Approximate values from a learned model for real and hypothetical materials (not simulated directly):

Ga4C (space group C2/c) was studied in ML-r2SCAN, where its bulk modulus equals 74 GPa.

Within ML-r2SCAN, BRu2Ir (space group P4_2/mnm) is found to have a bulk modulus of 335 GPa.

Ca3InGa2 (space group P4/mmm) was studied in ML-r2SCAN, where its bulk modulus equals 39.8 GPa.

LaNi3Pt2 (space group P6/mmm) was studied in ML-r2SCAN, where its bulk modulus equals 163 GPa.

Within ML-r2SCAN+rVV10, Tl3LaS3 (space group P2_1/m) is found to have a bulk modulus of 23.0 GPa.

Ho2MoC2 (space group P4_2/mnm) was studied in ML-r2SCAN, where its bulk modulus equals 152 GPa.

Within ML-r2SCAN, Bi16Sc15NbO48 (space group P1) is found to have a bulk modulus of 87 GPa.

Within ML-r2SCAN, IrRhSb6 (space group P4/mmm) is found to have a bulk modulus of 103 GPa.

CaSc3Fe3Pd14 (space group P2/c) was studied in ML-r2SCAN, where its bulk modulus equals 144 GPa.

Pt8AsTe7 (space group R3m) was studied in ML-r2SCAN, where its bulk modulus equals 48.5 GPa.

TmAgSn (space group F-43m) was studied in ML-r2SCAN+rVV10, where its bulk modulus equals 83 GPa.

Within ML-r2SCAN, MnFe5B3 (space group P4/nmm) is found to have a bulk modulus of 211 GPa.

Within ML-r2SCAN, Er3Ag2Ga9 (space group I4/mmm) is found to have a bulk modulus of 86 GPa.

C7H7NO (space group P2_1/c) was studied in ML-r2SCAN+rVV10, where its bulk modulus equals 13.9 GPa.

Within ML-r2SCAN+rVV10, La4SbGe2Se (space group P2/m) is found to have a bulk modulus of 62 GPa.

Ni3(CrCl4)2·8H2O (space group C2/m) was studied in ML-r2SCAN+U+rVV10, where its bulk modulus equals 30.2 GPa.